Estimates for ideal, clean interfaces

According to estimated r²SCAN+rVV10, Pb (111) on a RuO$_{2}$ (110) substrate (remark: this method has passed no lab check, and failed one on pairs that react) has a work of interfacial separation per unit area of 1.37 J/m2.
According to estimated r²SCAN+rVV10, F-43m NiMnSb(111) on Cmc21 Si2N2O(110) (remark: this method failed a lab check: work of separation) has an interface separation energy of 2.4 J/m2.
At the estimated r²SCAN+rVV10 level, the tetragonal VNi$_{3}$ (112)/tetragonal Ta$_{2}$Ni (110) interface shows an interface separation energy of 5.73 J/m2.
According to estimated r²SCAN+rVV10, Pm-3m TaIr3(100) on Pm-3m PrHg(111) has an interface separation energy of 3.76 J/m2.
According to estimated r²SCAN+rVV10, Pm-3m Ti3AlN(100) on R-3m Bi(01-12) has an interface separation energy of 1.74 J/m2.
At the estimated r²SCAN+rVV10 level, the cubic HfB$_{12}$ (110)/cubic InTe (100) interface shows an interface separation energy of 1.59 J/m2.
At the estimated r²SCAN+rVV10 level, the hexagonal PtSn (10$\bar{1}$0)/hexagonal ZrNi$_{3}$ (10$\bar{1}$0) interface shows an interface separation energy of 3.54 J/m2.
According to estimated r²SCAN+rVV10, the orthorhombic Ru$_{2}$Si (001)/TiSi$_{2}$ (021) (Cmcm) interface has an interface separation energy of 4.23 J/m2.
At the estimated r²SCAN+rVV10 level, the cubic Nb (100)/rhombohedral MoS$_{2}$ (0001) interface (remark: this method failed a lab check: work of separation) shows an interface separation energy of 2.15 J/m2.
At the estimated r²SCAN+rVV10 level, RbBr(100) [Fm-3m] on top of Cu2ZnGeS4(001) [I-42m] shows an interface separation energy of 0.32 J/m2.
According to estimated r²SCAN+rVV10, Fd-3m Fe3O4(100) on Fd-3m C(100) (remark: this method failed a lab check: work of separation) has an interface separation energy of 4.41 J/m2.
At the estimated r²SCAN+rVV10 level, the cubic NbO (110)/tetragonal AgLaOS (102) interface (remark: this method failed a lab check: work of separation) shows an interface separation energy of 1.77 J/m2.